ML-r2SCAN+rVV10 with HSE06 band edges predicts that a film of Sb (0001) on WO3 (010) has an electron barrier height of 0.17 eV.
ML-r2SCAN+rVV10 with HSE06 band edges predicts that Ag(001) on La2SiO5(−101) (X1 oxyorthosilicate structure) has an electron barrier height of 2.81 eV.
ML-r2SCAN+rVV10 with HSE06 band edges predicts that a film of Ru (0001) on LiTaO3 (11−20) has an electron barrier height of 1.68 eV.
ML-r2SCAN+rVV10 with HSE06 band edges gives a film of Ni (001) on LiCl (110) an electron barrier height of 3.52 eV.
ML-r2SCAN+rVV10 with HSE06 band edges predicts that a film of Ni (111) on Sc2Si2O7 (110) has an electron barrier height of 2.07 eV.
ML-r2SCAN+rVV10 with HSE06 band edges gives a film of Re (0001) on LaGaO3 (120) an electron barrier height of 2.26 eV.
ML-r2SCAN+rVV10 with HSE06 band edges gives a film of Bi (0001) on NaF (110) an electron barrier height of 4.17 eV.
ML-r2SCAN+rVV10 with HSE06 band edges gives a film of Li (110) on YTaO4 (010) an electron barrier height of 0.65 eV.
ML-r2SCAN+rVV10 with HSE06 band edges gives a film of Sc (0001) on InTaO4 (010) an electron barrier height of 1.04 eV.
ML-r2SCAN+rVV10 with HSE06 band edges gives a film of CuZn (110) on WO3 (001) an electron barrier height of 0.22 eV.
ML-r2SCAN+rVV10 with HSE06 band edges predicts that a film of Tl (0001) on AlF3 (01−12) has an electron barrier height of 1.30 eV.
ML-r2SCAN+rVV10 with HSE06 band edges gives a film of CuZn (110) on AlF3 (01−12) an electron barrier height of 1.95 eV.
ML-r2SCAN+rVV10 with HSE06 band edges gives a film of Rh (001) on SrF2 (110) an electron barrier height of 4.15 eV.
ML-r2SCAN+rVV10 with HSE06 band edges predicts that a film of Mo (110) on BaF2 (111) has an electron barrier height of 2.72 eV.
ML-r2SCAN+rVV10 with HSE06 band edges gives a film of Sr (111) on Al2SiO5 (001) an electron barrier height of 2.00 eV.
ML-r2SCAN+rVV10 with HSE06 band edges gives a film of Rh (111) on LaScO3 (010) an electron barrier height of 3.49 eV.
ML-r2SCAN+rVV10 with HSE06 band edges predicts that a film of Ca (111) on SrO (110) has an electron barrier height of 0.56 eV.
ML-r2SCAN+rVV10 with HSE06 band edges gives Pt3Sn(111) on CaF2(110) (fluorite structure) an electron barrier height of 4.92 eV.
ML-r2SCAN+rVV10 with HSE06 band edges predicts that a film of Pt (111) on YTaO4 (010) has an electron barrier height of 1.93 eV.
ML-r2SCAN+rVV10 with HSE06 band edges predicts that a film of Ca (111) on LiAlO2 (100) has an electron barrier height of 1.03 eV.
ML-r2SCAN+rVV10 with HSE06 band edges predicts that a film of Co (0001) on Li3PO4 (010) has an electron barrier height of 4.31 eV.
ML-r2SCAN+rVV10 with HSE06 band edges predicts that Ni(111) on LaAlO3(10−14) (rhombohedral perovskite structure) has an electron barrier height of 1.67 eV.
ML-r2SCAN+rVV10 with HSE06 band edges gives a film of CuPd (110) on Hf-terminated SrHfO3 (101) an electron barrier height of 3.05 eV.
ML-r2SCAN+rVV10 with HSE06 band edges gives a film of Al (001) on Y2SiO5 (001) an electron barrier height of 2.47 eV.
ML-r2SCAN+rVV10 with HSE06 band edges predicts that Ni(001) on AlN(10−10) (wurtzite structure) has an electron barrier height of 3.22 eV.
ML-r2SCAN+rVV10 with HSE06 band edges predicts that Na(110) on PbF2(110) (fluorite structure) has an electron barrier height of 1.25 eV.
ML-r2SCAN+rVV10 with HSE06 band edges predicts that a film of Fe (110) on SrHfO3 (001) has an electron barrier height of 1.64 eV.
ML-r2SCAN+rVV10 with HSE06 band edges predicts that a film of Re (0001) on WO3 (001) has an electron barrier height of 0.21 eV.
ML-r2SCAN+rVV10 with HSE06 band edges gives a film of Ca (111) on MgF2 (110) an electron barrier height of 1.58 eV.
ML-r2SCAN+rVV10 with HSE06 band edges predicts that a film of Re (0001) on diamond-structured C (110) has an electron barrier height of 4.21 eV.
ML-r2SCAN+rVV10 with HSE06 band edges predicts that a film of Pt3Sn (111) on ZrO2-terminated BaZrO3 (001) has an electron barrier height of 2.29 eV.
ML-r2SCAN+rVV10 with HSE06 band edges predicts that a film of Pt (001) on La2O3 (0001) has an electron barrier height of 3.01 eV.